Estimates for ideal, clean interfaces

formula & functional & remark & work per unit area to separate the interface into two free surfaces [J m-2] \\
\hline
Pnma GeSe(001) on P63/mmc BN(0001) & estimated r2SCAN+rVV10 & - & 0.2 \\
Pnnm RuAs2(101) on Fm-3m GeTe(100) & estimated r2SCAN+rVV10 & - & 1.7 \\
CoAl(110) (Pm$\bar{3}$m) with a SiTe$_2$(0001) (P$\bar{3}$m1) overlayer & estimated r2SCAN+rVV10 & - & 1.6 \\
P63/mmc NiAs(10-10) on Pna21 BeSiN2(010) & estimated r2SCAN+rVV10 & this method failed a lab check: work of separation & 1.3 \\